Surrogate-model predictions

P4/mmm BaNb$_{4}$O$_{6}$ (100) deposited on Pm$\bar{3}$n Mo$_{3}$Si (110); estimated r2SCAN+rVV10; work of separation W$_{sep}$: 3.48 J/m²
Fd$\bar{3}$m Y$_{2}$Ti$_{2}$O$_{7}$ (110) deposited on Fm$\bar{3}$m PbF$_{2}$ (110); estimated r2SCAN+rVV10; work of separation W$_{sep}$: 0.71 J/m²
I4$_{1}$/amd YPO$_{4}$ (110) deposited on C2/c BiO$_{2}$ (100); estimated r2SCAN+rVV10; work of separation W$_{sep}$: 0.32 J/m²
Fm$\bar{3}$m Ag (110) deposited on P$\bar{4}$m2 Ga$_{2}$AsP (112) [zincblende (110)]; estimated r2SCAN+rVV10 (remark: this method failed a lab check: work of separation); work of separation W$_{sep}$: 1.15 J/m²
P4/mmm TiAlN$_{2}$ (001) [rock salt (100)] deposited on P4$_{1}$2$_{1}$2 TeO$_{2}$ (101); estimated r2SCAN+rVV10 (remark: this method failed a lab check: work of separation); work of separation W$_{sep}$: 2.03 J/m²
Fm$\bar{3}$m Ni (111) deposited on F$\bar{4}$3m AlSb (110); estimated r2SCAN+rVV10 (remark: this method failed a lab check: work of separation); work of separation W$_{sep}$: 2.26 J/m²
P$\bar{3}$m1 Ag$_{2}$F (10$\bar{1}$0) deposited on I4/m Nb$_{4}$N$_{5}$ (100); estimated r2SCAN+rVV10; work of separation W$_{sep}$: 2.45 J/m²
Pm$\bar{3}$m BaNbO$_{3}$ (100) deposited on P$\bar{4}$m2 AlInAs$_{2}$ (001) [zincblende (100)]; estimated r2SCAN+rVV10 (remark: this method failed a lab check: work of separation); work of separation W$_{sep}$: 1.4 J/m²
V$_{2}$C (110)/Zr (0001) interface; estimated r2SCAN+rVV10 (remark: this method has passed no lab check, and failed one on pairs that react); work of separation W$_{sep}$: 4.31 J/m²
LiCl (001)/Pd (001) interface; estimated r2SCAN+rVV10 (remark: this method failed a lab check: a work of adhesion's change between two substrates); work of separation W$_{sep}$: 0.61 J/m²
P6/mmm YCu$_{5}$ (10$\bar{1}$0) deposited on Pm$\bar{3}$m AuZn (100); estimated r2SCAN+rVV10; work of separation W$_{sep}$: 3.04 J/m²
R-3m HgIn(10-14) on Fm-3m Mg2Si(110); estimated r2SCAN+rVV10 (remark: this method failed a lab check: work of separation); work of separation W$_{sep}$: 1.23 J/m²
P6$_{3}$/mmc Hf$_{3}$Al$_{3}$C$_{5}$ (0001) deposited on Fm$\bar{3}$m Au (100); estimated r2SCAN+rVV10; work of separation W$_{sep}$: 3.28 J/m²
P6$_{3}$/mmc AuSn (10$\bar{1}$1) deposited on I4/m Nb$_{4}$N$_{5}$ (001); estimated r2SCAN+rVV10; work of separation W$_{sep}$: 1.26 J/m²
Pm$\bar{3}$m SrMg (111) deposited on Fm$\bar{3}$m Al (100); estimated r2SCAN+rVV10; work of separation W$_{sep}$: 1.67 J/m²
P$\bar{3}$m1 TiSe$_{2}$ (0001) deposited on I$\bar{4}$2d AgInTe$_{2}$ (110); estimated r2SCAN+rVV10 (remark: this method failed a lab check: work of separation); work of separation W$_{sep}$: 0.24 J/m²